Within ML-r2SCAN with HSE06 band edges, AuIn2 on In2AsP(001) (remark: this method failed a lab check) is found to have an electron barrier of 0.06 eV. Within ML-r2SCAN with HSE06 band edges, the AlGaN2(0001)–ZrNi3 interface (remark: this method failed a lab check) is found to have an electron barrier of 1.80 eV. the 6H-SiC(0001)–pentavanadium trisilicide interface was studied in ML-r2SCAN with HSE06 band edges (remark: this method failed a lab check), where its electron barrier equals 1.00 eV. Within ML-r2SCAN with HSE06 band edges, TaAl3 on β-Ga2O3(100) (remark: this method failed a lab check) is found to have an electron barrier of -0.03 eV. Within ML-r2SCAN with HSE06 band edges, the diamond(111)–Ti2AlC interface (remark: this method failed a lab check) is found to have an electron barrier of 4.41 eV. YRh on ZnTe(001) was studied in ML-r2SCAN with HSE06 band edges (remark: this method failed a lab check), where its electron barrier equals 0.76 eV. the gallium phosphide (110)–tantalum trialuminide interface was studied in ML-r2SCAN with HSE06 band edges (remark: this method failed a lab check), where its electron barrier equals 1.08 eV. the O-terminated diamond(110)–lutetium diboride interface was studied in ML-r2SCAN with HSE06 band edges (remark: this method failed a lab check), where its electron barrier equals 3.04 eV. the silicon(001)–ScPd2Ga interface was studied in ML-r2SCAN with HSE06 band edges (remark: this method failed a lab check), where its electron barrier equals 0.34 eV. Within ML-r2SCAN with HSE06 band edges, the germanium(001)–Au3Cu interface (remark: this method failed a lab check) is found to have an electron barrier of 0.64 eV. the β-Ga2O3(010)–ScPt3 interface was studied in ML-r2SCAN with HSE06 band edges (remark: this method failed a lab check), where its electron barrier equals 0.39 eV. Within ML-r2SCAN with HSE06 band edges, Lu3Si5 on In2AsP(001) (remark: this method failed a lab check) is found to have an electron barrier of -0.29 eV.